Surrogate-model predictions

- C2/m Nb2Se(001) on Imm2 Cu2GeTe3(010): ML-estimated r²SCAN+rVV10 work per unit area to separate the interface into two free surfaces 0.6 J/m²
- Ag2F(01-11) with a Zr(10-10) overlayer: ML-estimated r²SCAN+rVV10 work per unit area to separate the interface into two free surfaces 3.5 J/m²
- Ba3SnO(111) with a K(111) overlayer: ML-estimated r²SCAN+rVV10 work per unit area to separate the interface into two free surfaces 0.6 J/m²
- Ca(100) with a CoSi2(111) overlayer: ML-estimated r²SCAN+rVV10 work per unit area to separate the interface into two free surfaces 2.5 J/m²
- C2/m AlNbO4(110) on P-4m2 HgCdTe2(100) [zincblende (110)]: ML-estimated r²SCAN+rVV10 work per unit area to separate the interface into two free surfaces 0.4 J/m²
- cubic GaN(110) with a SmSI(0001) overlayer: ML-estimated r²SCAN+rVV10 work per unit area to separate the interface into two free surfaces 0.3 J/m²
- MoP(10-11) with a MnPt(101) overlayer: ML-estimated r²SCAN+rVV10 work per unit area to separate the interface into two free surfaces 3.4 J/m²
- MgF2(110) with a Ta3B2(100) overlayer: ML-estimated r²SCAN+rVV10 (remark: this method failed a lab check: work of separation) work per unit area to separate the interface into two free surfaces 0.9 J/m²
- P4/nmm SnO(001) on Pm-3m K3OI(100): ML-estimated r²SCAN+rVV10 work per unit area to separate the interface into two free surfaces 0.4 J/m²
- Er(0001) with a Ti6Ge5(010) overlayer: ML-estimated r²SCAN+rVV10 work per unit area to separate the interface into two free surfaces 3 J/m²
- Ru(0001)/orthorhombic perovskite-structured LaInO3(010): ML-estimated r²SCAN+rVV10 (remark: this method failed a lab check: a work of adhesion's change between two substrates) reversible work per unit area to separate the interface into two free surfaces 2.3 J/m²
- Fm-3m GeTe(110) on R-3m RbNdS2(10-14): ML-estimated r²SCAN+rVV10 work per unit area to separate the interface into two free surfaces 0.4 J/m²